Estimated by a model fitted to DFT

Within ML-predicted r2SCAN, Ru migration by the interstitial mechanism in ZrO2 [P21/c] (monoclinic, charge +2) is found to have a hopping barrier for long-range diffusion of 3.59 eV.
Within ML-estimated r2SCAN, Fe(i) carrying total charge 0 in HfO2 (polar orthorhombic) is found to have a rate-limiting migration barrier of 1.49 eV.